Machine-learning estimates, not calculations

monoclinic ZrO2, 1NN complex of substitutional Si on the Zr site with the Al-on-Zr substitution
functional: estimated HSE06
binding energy (attraction positive) for Al_Zr(0) + Si_Zr(0) → Al_Zr–Si_Zr(0): 0.79 eV

β-Ga2O3, Mg_Ga-Y_Ga pair
functional: surrogate HSE06
equilibrium binding energy at the conduction band's bottom: 0.04 eV

silicon, complex of a Cu_i interstitial and a Ni atom at an interstitial site
functional: ML-predicted HSE06
pair binding energy for a Fermi level at mid-gap: 0.12 eV

alpha-Al2O3 (R-3c), C replacing an Al atom paired with an extra, interstitial F atom
functional: surrogate HSE06
binding energy (positive if they attract) (C_Al(-3) + F_i(-1) + 2 e⁻ → C_Al–F_i(-6)): 0.75 eV